Surrogate-model predictions

At the ML-estimated DFT-r2SCAN level, Ta_i diffusion in bixbyite scandium sesquioxide in No. 206 (+5 charge state) shows a migration barrier of 2.35 eV.
According to surrogate DFT-HSE06, a silicon–tin defect pair (Si_Al–Sn_Al) in w-aluminium nitride has an Eb ((Si_Al-Sn_Al) (q = +2) from Si_Al (q = +1) + Sn_Al (q = +1), positive = bound) of -0.5 eV.
According to ML-estimated DFT-HSE06, Ti on Si's site next to interstitial Na in 4H-SiC in P63mc has an Eb (neutral defects, positive = bound) of 1.05 eV.
At the ML-DFT-HSE06 level, an oxygen-on-hafnium antisite defect paired with a vanadium interstitial defect in baddeleyite-type hafnium(IV) oxide (remark: shallow levels aren't counted) shows an ε(3-/4-) − Ev of 5.08 eV.
At the ML-predicted DFT-HSE06 level, an aluminum–tin defect pair (Al_Zr–Sn_Zr) in m-zirconium(IV) oxide (remark: shallow levels aren't counted) shows an ε(0/-) − Ev of 0.93 eV.
According to surrogate DFT-HSE06, a lithium–strontium defect pair (Li_In–Sr_In) in bixbyite diindium trioxide in No. 206 (remark: shallow levels aren't counted) has an ε(-/2-) − Ev of 1.73 eV.
According to ML-estimated DFT-HSE06, a sulfur–sodium defect pair (S_C–Na_i) in diamond (carbon) has an Eb (Fermi level at the valence band maximum, positive = bound) of -2.32 eV.
According to ML-DFT-HSE06, interstitial F next to interstitial Na in wurtzite BeO in P63mc has an Eb ((F_i-Na_i) (q = +1) from F_i (q = 0) + Na_i (q = +1), positive = bound) of 0.32 eV.
At the surrogate DFT-r2SCAN level, Sn migration by the interstitial mechanism in MgO in Fm-3m (rock-salt, charge 0) shows a migration barrier of 0.87 eV.
According to ML-predicted DFT-HSE06, Si on Ge's site next to Y on Ge's site in diamond-cubic Ge in Fd-3m has an Eb ((Si_Ge-Y_Ge) (q = -1) from Si_Ge (q = 0) + Y_Ge (q = -1), positive = bound) of 0.04 eV.
According to ML-estimated DFT-HSE06, a silicon–tungsten defect pair (Si_Sr–W_Ti) in tetragonal strontium titanium trioxide (remark: shallow levels aren't counted) has an ε(4+/2+) − Ev of 2.96 eV.
According to estimated DFT-HSE06, an yttrium–vacancy defect pair (Y_Ga–V_O) in beta-gallium sesquioxide has an Eb ((Y_Ga-V_O) (q = +2) from Y_Ga (q = 0) + V_O (q = +2), positive = bound) of 0.21 eV.
At the ML-predicted DFT-HSE06 level, a tellurium–vacancy defect pair (Te_N–V_Ga) in wurtzite gallium mononitride in No. 186 shows an Eb (Fermi level at the conduction band minimum, positive = bound) of 3.74 eV.
At the ML-estimated DFT-r2SCAN level, vacancy-mediated ruthenium diffusion on the silicon sublattice in diamond-cubic elemental silicon in No. 227 (+1 charge state) shows a migration barrier of 1.66 eV.
According to estimated DFT-r2SCAN, W_i diffusion in rutile tin(IV) oxide in No. 136 (+2 charge state) has a migration barrier of 1.41 eV.
At the surrogate DFT-HSE06 level, a gallium–germanium defect pair (Ga_O–Ge_Si) in α-quartz silicon(IV) oxide (remark: shallow levels aren't counted) shows an Ec − ε(2+/+) of 5.71 eV.